Estimates, from a fitted model

# ML-estimated melting point [kelvin]
CoS₁.₉Se₀.₁: 1299
Cs₂H₉Re: 582
Ge2Ir: 1406
Ni3(PS4)2: 1051
GdRb₃Cl₆: 1025
SnGa₂: 399
TaZr₃HO₉: 2093
tetragonal CuCa₂TeO₆ (No. 87): 1712
Rb3CuBr5 (I4/mcm): 739
Zr₉CaSb₄: 2077
Ta₂Cu₂K: 1228
monoclinic AuCsI₄ (No. 14): 635
Cs₁.₅₂K₀.₄₈: 318
cubic Be₁₃Lu (No. 226): 1938
orthorhombic CoTe₅ (No. 65): 820
TlTe₃: 681